# ML estimates for possibly hypothetical materials (not simulated directly)

formula & space group & theory & hole DOS mass mdh [m₀] \\
\hline
monoclinic Cs₂LiCl₃ & No. 8 & ML-r2SCAN+rVV10 & 8.3 \\
rhombohedral MnPb₃Br₈ & No. 166 & ML-r2SCAN+rVV10 & 3.52 \\
monoclinic Sr₄N₂SeS₂ & No. 12 & ML-r2SCAN+rVV10 & 3.33 \\
orthorhombic Sr₂BiAlS₅ & No. 36 & ML-r2SCAN+rVV10 & 1.90 \\
triclinic C₂₁H₁₄BrFO₂Hf & No. 2 & ML-r2SCAN+rVV10 & 8.6 \\
tetragonal K₄ZnV₅O₁₅Cl & No. 75 & ML-r2SCAN meta-GGA & 9.6 \\
orthorhombic RbCaNp₂Si₃O₁₃ & No. 42 & ML-r2SCAN meta-GGA & 17.5 \\
trigonal SrNd₈Cu₂O₁₆ & No. 164 & ML-r2SCAN meta-GGA & 8.8 \\
monoclinic Ge₃H₅N₂KO₄Te & No. 14 & ML-r2SCAN+rVV10 & 6.4 \\
orthorhombic AgCS & No. 62 & ML-r2SCAN meta-GGA & 1.95 \\
monoclinic Fr₂Re₃S₆ & No. 15 & ML-r2SCAN meta-GGA & 3.32 \\
orthorhombic CsKPbO₃ & No. 63 & ML-r2SCAN meta-GGA & 8.2 \\